NbTcO4 (I41md) (at 300 K) was studied in ML-r²SCAN+U, where its lattice thermal conductivity κ_pure of isotopically pure material equals 12.2 W/(m K).